Machine-learning estimates, not calculations

ML-HSE06 gives the (Ti_Mo + Liᵢ) complex in 2H-MoS₂ (remark: shallow levels aren't counted) a transition level above valence band (0/-1) of 0.19 eV. ML-HSE06 gives the (Nb_Si + Hᵢ) complex in beta-N₄Si₃ (remark: shallow levels aren't counted) a transition level above valence band (-1/-2) of 4.86 eV. surrogate HSE06 gives Ca on La's site next to Mn on La's site in hexagonal La2O3 [P-3m1] (remark: shallow levels aren't counted) a transition level above valence band (-3/-4) of 5.13 eV. estimated HSE06 gives Ge on Ga's site next to Te on O's site in beta-Ga2O3 [C2/m] (remark: shallow levels aren't counted) a transition level above valence band (+5/+3) of 0.57 eV. ML-HSE06 predicts that the (B_Al + Na_La) complex in rhombohedral AlLaO₃ (remark: shallow levels aren't counted) has a transition level above valence band (-1/-2) of 0.95 eV. ML-HSE06 predicts that the (Ga_Mg + Mn_Mg) complex in MgO [Fm-3m] (remark: shallow levels aren't counted) has a transition level above valence band (-1/-2) of 6.19 eV. ML-predicted HSE06 predicts that the (Ge_Zr + In_Zr) complex in monoclinic O₂Zr (remark: shallow levels aren't counted) has a transition level above valence band (+2/+1) of 0.26 eV. ML-HSE06 gives the (Ca_Al + Oᵢ) complex in corundum (Al₂O₃) (remark: shallow levels aren't counted) a transition level above valence band (-1/-3) of 4.65 eV.